At the ML-r²SCAN+U level, tetragonal SrHf2Nb2O6 (space group P4/mmm, tetragonal) shows an unscreened free-carrier plasma energy ħω_p of 2.78 eV.

At the ML-r2SCAN level, monoclinic La8MgScIn3Ag2 (space group C2/m, monoclinic) (remark: probably metallic, and in good metals electrons carry most of the heat) shows a minimal lattice thermal conductivity (k_min) of 0.378 W/m·K.

According to ML-r²SCAN+rVV10, Bi0.26Sb0.6P0.14 glass (remark: a learned potential made the glass) has a mean nearest-neighbour bond distance of 2.865 Å.

According to ML-r2SCAN, SrNi4Si2 (space group I4/mcm) has a bulk modulus (K) of 137 GPa.

At the ML-r2SCAN level, triclinic LaCrMo2O8 (space group P-1, triclinic) shows a largest phonon DOS gap of 65 cm⁻¹.

At the ML-r2SCAN level, CsKSeO3 (space group P-3m1) shows an effective mass of conduction electrons within the a–b plane of 1.44 mₑ.

At the ML-r²SCAN+U level, triclinic Cu3CoF8 (space group P1, triclinic) shows a P-wave velocity V_P of 4.02 km s⁻¹.

According to ML-r²SCAN+U, monoclinic Fe12Bi2O21 (space group P2/c, monoclinic) has a min(E_non-FM) − E_FM of -252 meV per magnetic atom.